Properties predicted by machine learning:

Calculations on BeGaAsTe (Pmm2) with ML-r2SCAN+rVV10 (remark: without LO-TO splitting) yield a highest phonon wavenumber at q = 0 (without LO–TO splitting) of 529 cm^-1.
Calculations on Ti5Cr8Si5Mo2S18O18 (P1) with ML-r2SCAN (remark: without LO-TO splitting) yield a highest phonon wavenumber at q = 0 (without LO–TO splitting) of 893 cm^-1.